A fitted model's guesses for known or invented materials (not first-principles results)

crystal  space group  system  method  result
AlSr₂O₃Br  P2₁/c  -  ML-r²SCAN  isotopically pure average lattice thermal conductivity at 300 K (r2SCAN, BTE) 1.72 W m-1 K-1
Sn3WN6  Cmc21  -  ML-r²SCAN  isotopically pure average lattice thermal conductivity at 300 K (r2SCAN, BTE) 11.3 W m-1 K-1
Mg2Hf5O12  P2/c  -  ML-r²SCAN  isotopically pure average lattice thermal conductivity at 300 K (r2SCAN, BTE) 5.5 W m-1 K-1
TlUO2(CsSeO3)(SeO3)  P21/c  -  ML-r²SCAN  isotopically pure average lattice thermal conductivity at 300 K (r2SCAN, BTE) 0.47 W m-1 K-1
Cu₂Y₆LiAsS₁₄  P2₁  temperature: 300  ML-r²SCAN  isotopically pure average lattice thermal conductivity at 300 K (r2SCAN, BTE) 1.06 W m-1 K-1
TaZrBaKO₆  F4̄3m  at 300 K  ML-r²SCAN  monoisotopic lattice thermal conductivity 6.3 W m-1 K-1
TcSe₂O₆  P2₁/c  at 300 K  ML-r²SCAN+U  monoisotopic lattice thermal conductivity 5.6 W m-1 K-1
MgCa₂AsP  Cmc2₁  at 300 K  ML-r²SCAN  monoisotopic lattice thermal conductivity 3.5 W m-1 K-1
Ba6Co(CN2)2N3  P21212  at 300 K  ML-r²SCAN  monoisotopic lattice thermal conductivity 1.02 W m-1 K-1
InCa₂LiTe₄  I4̄2m  temperature: 300  ML-r²SCAN  isotopically pure average lattice thermal conductivity at 300 K (r2SCAN, BTE) 1.18 W m-1 K-1
CsLu(SeO4)2  P-3  at 300 K  ML-r²SCAN  monoisotopic lattice thermal conductivity 0.92 W m-1 K-1
NbCoNi₂O₆  R3  at 300 K  ML-r²SCAN+U  monoisotopic lattice thermal conductivity 13.7 W m-1 K-1
Sr3OsPt2S9  P-1  -  ML-r²SCAN  isotopically pure average lattice thermal conductivity at 300 K (r2SCAN, BTE) 2.15 W m-1 K-1
InCuGeS₄  I4̄  -  ML-r²SCAN  isotopically pure average lattice thermal conductivity at 300 K (r2SCAN, BTE) 7.6 W m-1 K-1
Sn₂Lu₂O₇  Fd3̄m  at 300 K  ML-r²SCAN  monoisotopic lattice thermal conductivity 2.43 W m-1 K-1
Zn₅YBSe₈  P1  -  ML-r²SCAN+rVV10  isotopically pure average lattice thermal conductivity at 300 K (r2SCAN, BTE) 1.97 W m-1 K-1
InBiCa₂O₇  I4₁22  at 300 K  ML-r²SCAN  monoisotopic lattice thermal conductivity 3.5 W m-1 K-1
Zn₂GeTe₄  I4̄  temperature: 300  ML-r²SCAN  isotopically pure average lattice thermal conductivity at 300 K (r2SCAN, BTE) 5.0 W m-1 K-1
Zn₂CdHgO₄  I4̄2m  -  ML-r²SCAN  isotopically pure average lattice thermal conductivity at 300 K (r2SCAN, BTE) 3.04 W m-1 K-1
Ag₁₆TePt₇O₁₆  Immm  at 300 K  ML-r²SCAN  monoisotopic lattice thermal conductivity 1.77 W m-1 K-1
Al₂CaS₄  Cccm  at 300 K  ML-r²SCAN  monoisotopic lattice thermal conductivity 3.3 W m-1 K-1
Cu2SiSe3  Cmc21  at 300 K  ML-r²SCAN  monoisotopic lattice thermal conductivity 4.2 W m-1 K-1
NiK₅Sb₂  R3̄m  at 300 K  ML-r²SCAN+rVV10  monoisotopic lattice thermal conductivity 0.60 W m-1 K-1
SnZnK₄Sb₂Te₂  Pccm  temperature: 300  ML-r²SCAN  isotopically pure average lattice thermal conductivity at 300 K (r2SCAN, BTE) 0.97 W m-1 K-1
Al₂ZnO₄  Fd3̄m  temperature: 300  ML-r²SCAN  isotopically pure average lattice thermal conductivity at 300 K (r2SCAN, BTE) 30.9 W m-1 K-1
PbYCF₉  P4₂bc  -  ML-r²SCAN  isotopically pure average lattice thermal conductivity at 300 K (r2SCAN, BTE) 0.73 W m-1 K-1
YNdTeI₃Cl  C2/m  at 300 K  ML-r²SCAN+rVV10  monoisotopic lattice thermal conductivity 0.88 W m-1 K-1
Zn₂Tb₂RbCsSe₆  P1  at 300 K  ML-r²SCAN+rVV10  monoisotopic lattice thermal conductivity 0.95 W m-1 K-1
Hf₅Tl₁₀O₂F₃₀  P1̄  at 300 K  ML-r²SCAN  monoisotopic lattice thermal conductivity 0.42 W m-1 K-1
BaLi6GaSn4H19  C2/c  at 300 K  ML-r²SCAN  monoisotopic lattice thermal conductivity 1.06 W m-1 K-1
LiNaS₃  Cmc2₁  at 300 K  ML-r²SCAN+rVV10  monoisotopic lattice thermal conductivity 1.39 W m-1 K-1
BaAlLuO₃F₂  P6̄2c  -  ML-r²SCAN  isotopically pure average lattice thermal conductivity at 300 K (r2SCAN, BTE) 2.54 W m-1 K-1